Machine-learning estimates, not calculations

With surrogate r2SCAN+rVV10, we obtain for rhombohedral antimony(0001) on top of cubic cesium(111) a work per unit area to separate the interface into two free surfaces of 0.55 J/m².

Calculations on tetragonal Zr2Ni(101) on top of trigonal ditantalum nitride (10-10) with surrogate r2SCAN+rVV10 yield a work per unit area to separate the interface into two free surfaces of 4.45 J/m².

Calculations on tetragonal manganese(II) fluoride (101) on top of cubic terbium nitride (100) with surrogate r2SCAN+rVV10 yield a work per unit area to separate the interface into two free surfaces of 1.31 J/m².

Calculations on orthorhombic nickel diantimonide (101) on top of cubic lithium bromide (110) with surrogate r2SCAN+rVV10 (remark: this method failed a lab check: work of separation) yield a work per unit area to separate the interface into two free surfaces of 0.25 J/m².

With surrogate r2SCAN+rVV10, we obtain for tetragonal lead titanate (100) on top of tetragonal lanthanum copper oxyselenide (101) a work per unit area to separate the interface into two free surfaces of 1.5 J/m².

With surrogate r2SCAN+rVV10, we obtain for copper(001) on a La-terminated lanthanum oxyorthosilicate (010) substrate (remark: this method failed a lab check: a work of adhesion's change between two substrates) a reversible work per unit area to separate the interface into two free surfaces of 0.96 J/m².

With surrogate r2SCAN+rVV10, we obtain for scandium(0001) on a tetragonal zirconia-type zirconia(101) substrate (remark: this method failed a lab check: a work of adhesion's change between two substrates) a reversible work per unit area to separate the interface into two free surfaces of 2.3 J/m².

Calculations on P63/mmc CaIn2P2(0001) on Pnma SrY2O4(001) with surrogate r2SCAN+rVV10 yield a work per unit area to separate the interface into two free surfaces of 1.2 J/m².

Calculations on cubic LuRh2(110) on top of tetragonal copper gallium sulfide (110) with surrogate r2SCAN+rVV10 (remark: this method failed a lab check: work of separation) yield a work per unit area to separate the interface into two free surfaces of 2.08 J/m².

With surrogate r2SCAN+rVV10, we obtain for cubic vanadium(100) on top of orthorhombic potassium peroxide (010) (remark: this method failed a lab check: work of separation) a work per unit area to separate the interface into two free surfaces of 0.54 J/m².

With surrogate r2SCAN+rVV10, we obtain for cubic aluminum phosphide (100) on top of cubic magnesium selenide (100) a work per unit area to separate the interface into two free surfaces of 1.15 J/m².

With surrogate r2SCAN+rVV10, we obtain for tetragonal MnPd(001) on top of hexagonal magnesium diboride (10-11) a work per unit area to separate the interface into two free surfaces of 3.23 J/m².

With surrogate r2SCAN+rVV10, we obtain for orthorhombic nickel monosilicide (001) on top of rhombohedral barium hexafluoronickelate(IV) (11-20) (remark: this method failed a lab check: work of separation) a work per unit area to separate the interface into two free surfaces of 2.44 J/m².

With surrogate r2SCAN+rVV10, we obtain for P63/mmc SrCuAs(10-10) on F-43m InAs(100) a work per unit area to separate the interface into two free surfaces of 1.23 J/m².

With surrogate r2SCAN+rVV10, we obtain for cubic Nb3Au(110) on top of hexagonal Pt2Ge(10-10) a work per unit area to separate the interface into two free surfaces of 4.63 J/m².

With surrogate r2SCAN+rVV10, we obtain for cubic calcium oxide (100) on top of tetragonal Sr3Ti2O7(001) a work per unit area to separate the interface into two free surfaces of 0.63 J/m².